Surrogate-model predictions

formula, space group, case, method, remark, result
wurtzite ZnO, -, complex of B on the Zn site and a H atom at an interstitial site, ML-estimated HSE06, shallow levels aren't counted, transition level above valence band (+2/0) 2.52 eV
monoclinic ZrO2, -, I atom occupying an O site next to a N interstitial, surrogate HSE06, shallow levels aren't counted, distance of the +6/+4 level below the conduction band 4.85 eV
cubic diamond (C), -, interstitial F atom as a nearest neighbour of a single N interstitial, ML-HSE06, shallow levels aren't counted, ε(0/-1) − E_V 3.03 eV
4H-SiC, P63mc, S at a site normally held by C and one In atom in place of a host Si atom side by side, ML-HSE06, shallow levels aren't counted, transition level for +1/0 relative to the VBM 2.99 eV
c-BN, -, Ga on B's site next to a vacancy of N, ML-predicted HSE06, shallow levels aren't counted, -1/-2 thermodynamic level (from VBM) 5.39 eV
α-quartz SiO2, -, As at a site normally held by Si next to one Na atom in an interstitial position, ML-estimated HSE06, shallow levels aren't counted, transition level above valence band (+1/0) 3 eV
zinc-blende SiGe, -, "Be on the Ge site next to a Co_i interstitial, an ordered alloy", ML-predicted HSE06, -, charge-neutral pair binding energy 2.03 eV
α-CaF2, -, single Ge atom replacing Ca next to a single As atom replacing F, estimated HSE06, -, binding energy of the -4 complex 0.38 eV
wurtzite GaN, -, defect pair of the vanadium interstitial and a carbon dopant on a nitrogen site, ML-DFT-HSE06, shallow levels aren't counted, charge-state transition level (+/0) referenced to the VBM 2.66 eV
zinc-blende InP, -, 1NN complex of the S_P substitutional defect with W substituting for In, estimated HSE06, shallow levels aren't counted, thermodynamic +2/+1 level above the valence band 0.88 eV
α-Al2O3, -, Be_Al-Li_Al complex, estimated HSE06, shallow levels aren't counted, -2/-3 ionization level above the VBM 2.56 eV
MoS2, P63/mmc, "interstitial hydrogen diffusion, bulk 2H, charge +1", surrogate HSE06, -, migration barrier 0.87 eV
TiO2, I41/amd, "Se_O + V_O complex in the 0 charge state, anatase", ML-r2SCAN, -, migration enthalpy 2.73 eV
zinc-blende GaAs, F-43m, substitutional Mo on the Ga site and Mg at a site normally held by Ga on neighbouring sites, ML-estimated HSE06, -, "complex binding energy, Mg_Ga(-1) + Mo_Ga(0) → Mg_Ga–Mo_Ga(-1) 0.09 eV"
c-In2O3, -, N substituting for O next to P at a site normally held by O, ML-HSE06, shallow levels aren't counted, transition level above valence band (+5/+4) 0.13 eV
β-Ga2O3, C2/m, Li at a Ga site next to W on the Ga site, ML-predicted HSE06, -, binding energy for E_F pinned at the conduction band's bottom 0.4 eV
HfZrO4, Pc, "P_O substitutional defect directly beside Y at a site normally held by Zr, an ordered alloy", ML-predicted HSE06, shallow levels aren't counted, ε(+2/0) − E_V 2.65 eV
cubic Sc2O3, -, Na_Sc-N_i complex, ML-predicted HSE06, shallow levels aren't counted, ε(-3/-4) above the valence band maximum 4.89 eV
A-type La2O3, -, F on O's site next to P on O's site, surrogate HSE06, shallow levels aren't counted, transition level above valence band (+8/+6) 1.32 eV
monoclinic HfO2, -, As on Hf's site next to Lu on Hf's site, surrogate HSE06, -, binding energy of the pair in charge state +1 0.43 eV
bixbyite Y2O3, -, La-on-Y substitution next to Mo on the Y sublattice, ML-predicted HSE06, -, binding energy with the Fermi level at mid-gap 0.17 eV
cuprite Cu2O, -, fluorine atom at an interstitial site beside a vacancy on the copper site, estimated HSE06, -, binding energy (positive if they attract) (Fermi level at the valence band's top) 1.74 eV
germanium, -, Sb_Ge-Cu_i complex, ML-estimated HSE06, -, energy released by the reaction Sb_Ge(+1) + Cu_i(+1) + 2 e⁻ → Sb_Ge–Cu_i(0) -0.11 eV
wurtzite BeO, -, "substitutional Br on the O sublattice diffusing with a O vacancy, q = +1", estimated r2SCAN, -, migration enthalpy 4.86 eV